Surrogate-model predictions for known or invented materials (not calculations)

When Hf4C2Bi [R-3m, rhombohedral] is calculated with ML-r2SCAN, the imaginary part of the interband dielectric function at 3 eV is 9.3.